# Approximate values from a learned model (not first-principles results)

formula & symmetry & theory & remark & result \\
\hline
Sr2MnZrO6 & R-3m, rhombohedral & ML-r2SCAN+U & without LO-TO splitting & maximum zone-center phonon frequency (no LO-TO splitting) 829 cm^-1 \\
interface between Pt(001) and wurtzite-structured ZnO(11−20) & - & ML-r2SCAN+rVV10 with HSE06 band edges & - & n-SBH 0.57 eV \\